Estimated by a model fitted to DFT

crystal  space group  system  theory  result
monoclinic hafnia  -  pair made of Cd incorporated on the Hf sublattice and S incorporated on the O sublattice (Cd(Hf)–S(O))  ML-estimated HSE06  E_bind for EF at midgap (isolated defects minus complex) 0.81 eV
SiC  F-43m  Ta migration by the interstitial mechanism, 3C, charge +3  surrogate HSE06  migration barrier 2.05 eV